Estimates, from a fitted model

For each compound: ML-estimated shear modulus [GPa]; ML-estimated enthalpy of formation from the elements [eV/atom]; ML-estimated highest phonon frequency [cm⁻¹]
Ti<sub>4</sub>PbSi<sub>3</sub> is 79, -0.63, 447
TbSc3(BO3)4 is 64, -3.37, 1346
Nb<sub>2</sub>CoC is 100, -0.40, 640
NdAs0.3V0.7O4 (I41/amd) is 47, -3.01, 896
TaNbFe<sub>2</sub>O<sub>8</sub> is 79, -2.46, 847
Ag3PPbSe6 is 12, -0.21, 411
Ca2ScGaSe5 is 24, -1.71, 322